Neural-network predictions for known or invented materials

[ML-r²SCAN+rVV10] Co(0001)–N-terminated Ta2N(−12−11) interface (remark: this method failed a lab check): ideal work of separation (W_sep) = 3.65 J m⁻²
[ML-DFT-r2SCAN] elpasolite F6InKRb2: hole effective mass = 6.3 m_e
[ML-DFT-HSE06] AlMn3O8Rb (space group Cm): predicted band-gap energy = 3.30 eV
[an ML model of a learned potential] amorphous gallium-arsenic-tellurium-selenium (5 at.% Ga, 55 at.% As, 12 at.% Te and 28 at.% Se): density (d) = 4.66 g cm⁻³
[ML-DFT-r2SCAN] PtSSn (space group R3): electronic part of the relative permittivity (ε_el) = 19.2
[ML-r²SCAN, quasi-harmonic to first order] LaPt8Tl2Y (space group P4/mmm): mean linear thermal expansion coefficient at 300 K from r2SCAN = 11.5 ×10⁻⁶ K⁻¹
[ML-DFT-r2SCAN] Hf2N (space group P-31m): intraband plasma energy at the r2SCAN level = 3.49 eV
[ML-r²SCAN+rVV10] amorphous Al27.1Bi8.2Hf3.9O60.8 (remark: a learned potential made the glass): formation energy per atom = -2.89 eV/atom
[ML-DFT-r2SCAN] Li2PZn2 (space group R-3m): B_0 = 54 GPa
[ML-DFT-HSE06] ordered In0.5Ga0.5P (space group R3m), zinc-for-gallium substitution (ZnGa) (remark: further charges may be stable): transition level ε(+/0) measured from the VBM = 0.01 eV
[ML-r²SCAN with HSE06 band edges] Zr3In/H-terminated diamond(110) (remark: this method failed a lab check): n-type barrier height = 4.84 eV
[ML-HSE06 + SOC] In0.1875Ga0.8125As0.75P0.25/In0.375Al0.5625Ga0.0625As on In0.5Al0.5P(001) (remark: this method failed a lab check): valence band lineup (In0.1875Ga0.8125As0.75P0.25 measured from In0.375Al0.5625Ga0.0625As) = 0.10 eV
[ML-r²SCAN+rVV10 with HSE06 band edges] Zn(0001)–LaInO3(100) interface: n-type barrier height = 1.27 eV
[ML-DFT-r2SCAN] B2GeNiO6 (space group R-3): heat of formation = -2.10 eV/atom
[ML-DFT-r2SCAN] MnNi2Ge3 (space group Cmmm): B_0 = 119 GPa
[ML-DFT-r2SCAN] Ag3LuS3 (space group R-3), (01-12) slab: specific surface energy = 0.43 J m⁻²